Machine-learning estimates, not calculations

WS2, 0 state of interstitially diffusing Ge, bulk 2H / ML-predicted HSE06 / energy barrier for diffusion (excluding formation) 0.94 eV
YF3 in Pnma, +2 state of interstitial Be atoms, orthorhombic / estimated HSE06 / energy barrier for diffusion (excluding formation) 0.95 eV
rhombohedral LiTaO3, +4 state of mobile interstitial Zr / estimated r2SCAN / migration barrier 3.38 eV
fcc Al, vacancy-assisted I on Al sites (with V_Al) / surrogate r2SCAN / activation energy for migration 1.09 eV
Pt, In(Pt) diffusing via V(Pt), fcc / ML-r2SCAN / hopping barrier for long-range diffusion 1.5 eV
MgO, interstitially diffusing Ni carrying total charge +1, rock-salt / ML-predicted HSE06 / migration barrier 0.29 eV
SiO2 in P3221, interstitial Br diffusion, α-quartz, charge +1 / ML-estimated HSE06 / migration enthalpy 0.57 eV
ZnS in F-43m, interstitial Ta diffusion, zinc-blende, charge +3 / ML-estimated r2SCAN / kinetic barrier to long-range diffusion 1.29 eV
GaP in F-43m, migration of interstitial platinum, zinc-blende, charge 0 / estimated r2SCAN / kinetic barrier to long-range diffusion 0.69 eV
4H-SiC, Mo_C–V_C pair with charge +2 / estimated r2SCAN / rate-limiting migration barrier 4.72 eV
HfO2, Se_int(+6), polar orthorhombic / estimated HSE06 / rate-limiting migration barrier 2.32 eV
MoS2 in P63/mmc, migration of interstitial O, bulk 2H, charge -2 / ML-estimated HSE06 / diffusion barrier 1.63 eV
wurtzite ZnO, Si_int [+2] / surrogate r2SCAN / kinetic barrier to long-range diffusion 0.97 eV
GaSb in F-43m, interstitial F atom in the -1 charge state, zinc-blende / estimated r2SCAN / energy barrier for diffusion (excluding formation) 0.93 eV
zinc-blende InP, H_int in charge state -1 / ML-estimated r2SCAN / diffusion barrier 1.12 eV
NiSi in Pnma, Br migration by the vacancy mechanism, orthorhombic, on Si's site, paired with a vacancy of Si / ML-r2SCAN / rate-limiting migration barrier 1.8 eV